## KNbO3/Ca0.5Pb0.5Hf0.75Ti0.25O3 on LaAl0.75Sc0.25O3(001)
an ML model of a dielectric-dependent hybrid + spin-orbit coupling results
remark: this method failed a lab check
conduction-band offset (Ca0.5Pb0.5Hf0.75Ti0.25O3 minus KNbO3): 1.63 eV

## ScAlIrO6 (P-31c), temperature: 300
ML-DFT-r2SCAN results
isotopically pure average lattice thermal conductivity at 300 K (r2SCAN, BTE): 11.2 W m-1 K-1